ML-r²SCAN predicts that amorphous Si53Co47 oxide (remark: a learned potential made the glass) has a formation energy of -2.6 eV per atom.

ML-r²SCAN predicts that the dilute limit of Cu doping in Sn (I4_1/amd) has a heat of solution with respect to the pure elemental solute of 0.7 eV.

ML-r²SCAN+rVV10 with HSE06 band edges predicts that trigonal Ta2C(01-11) on hexagonal BeO(10-10) (remark: this method failed a lab check) has a Schottky barrier to the conduction band of 5.0 eV.

ML-r²SCAN gives Os3Hf in contact with amorphous ZrO2 (remark: a learned potential made the glass) an unrelaxed work of separation of 3.5 J/m².

ML-r²SCAN gives CsNaTiF6 (Pbcm) an estimated Eg of 5.4 eV.

ML-r²SCAN gives the 4H-SiC(000-1)–MgIn interface a specific interfacial energy of 1.4 J/m².

ML-r²SCAN+rVV10 gives KNaCePrSe4 (P2/m) (remark: 4f levels left out) an estimated Eg of 0.8 eV.

ML-r²SCAN with HSE06 band edges predicts that interstitial Si in Zr3SiO8 (I-42m) (in the growth that favours it most) (remark: further charges may be stable) has a defect formation energy at mid-gap of 0.7 eV.

ML-r²SCANh gives Ca3Ti4Mo3O20 (P2/c) an ε(0) of 44.

ML-r²SCAN+rVV10 gives Tb3AlS6 (Cmc2_1) (at 300 K) an isotopically pure lattice thermal conductivity of 4 W/m-K.

ML-RPBE predicts that the (010) surface of MgZnTe2 (Pna21) has an E_ads(H) from RPBE of 1.6 eV.

ML-r²SCAN+rVV10 predicts that Fd-3m ZrW2(100) on P2/c ScNbO4(110), fit 2 (remark: this method failed a lab check) has an ideal work of separation of 2.5 J/m².